ML estimates

According to ML-r2SCAN with HSE06 band edges, In_{Nb} in Ca2InNbO6 (Pc) (defect formation energy minimized over growth conditions) (remark: further charges may be stable) has a defect formation enthalpy with the Fermi energy at midgap of 0.09 eV. At the ML-r2SCAN+rVV10 level, the (10-10) surface of InSc3N2 (P63/mmc) shows a work function of 3.25 eV. According to ML-r²SCAN, Hf and Zr on each other's sites in Ca4Hf3ZrO12 (P-1) (charge: 0) has a formation energy of a pair of neighbouring anti-site defects of -0.08 eV. At the ML-r2SCAN+rVV10 level, V_{Pt} (q = 0) in BePtS2 (P42/mmc) (μ_Pt at the Pt-rich limit) shows an E_form of 2.18 eV. According to ML-r²SCAN, V_{As} (q = 0) in CoAsO4 (Imma) (μ_As at the As-rich limit) has an E_form of 8.58 eV. At the ML-r²SCAN level, CuFe3(PO4)4 (P31) (remark: without LO-TO splitting) shows a highest Γ-point phonon frequency of 1149 cm⁻¹. At the ML-r²SCAN level, the (100) surface of Zr3Ni4Bi4 (P-43m) shows a r²SCAN ΔE_ads(N) of -0.77 eV. According to ML-r²SCAN, LuIrPtSi2 (P4/nmm) has a predicted Eg of 0.00 eV. According to ML-HSE06 + spin-orbit coupling, the junction between Al0.6875Ga0.3125P0.625Sb0.375 and AlxGa1−xP (x = 0.625) on a (110) AlP substrate (remark: this method failed a lab check) has a conduction band discontinuity ΔEc (positive if higher in Al0.625Ga0.375P) of 0.37 eV. According to ML-r²SCAN, glassy Hf0.42Al0.24Sc0.23La0.11O1.71 (remark: a learned potential made the glass) has a total dielectric constant (electronic + ionic) of 17.8. At the ML-r²SCAN level, La6Co3Ga (P21/m) shows a plasma energy of 1.56 eV. According to ML-r²SCAN, the (114) face of Ta3Mo (P4/mmm) has a work function of 4.08 eV. At the ML-r2SCAN+rVV10 level, Pb2Al2Te3S (C2) shows a Tr(κL)/3 of the isotopically pure material at 300 K (BTE, r2SCAN functional) of 0.79 W m-1 K-1. At the ML-r²SCAN level, Sc4NiRh3 (P4/mmm) shows a ΔEf of -0.92 eV/atom. According to ML-r2SCAN+rVV10 with HSE06 band edges, P4/mmm NbIr(110) on P63/mmc BaAgSb(10-10) (remark: this method failed a lab check) has an n-SBH of 0.60 eV. According to ML-HSE06, the (110) face of Zn3CaO4 (Pmn21) (from the bulk band edges) has an ionization potential (IP) of 6.05 eV.